Estimated by a model fitted to DFT

FeCo(110) on LaH2(110) by ML-predicted r²SCAN+rVV10 → interfacial work of separation 2.15 J/m^2
CaAg(111) on cubic La(111) by ML-predicted r²SCAN+rVV10 → interfacial work of separation 1.45 J/m^2
MgB2(0001) on Ir2Si(001) by ML-predicted r²SCAN+rVV10 → interfacial work of separation 3.88 J/m^2
P63/mmc AuSn(10-10) on P21/c Ca3WO6(001) by ML-predicted r²SCAN+rVV10 (remark: this method failed a lab check: work of separation) → interfacial work of separation 0.94 J/m^2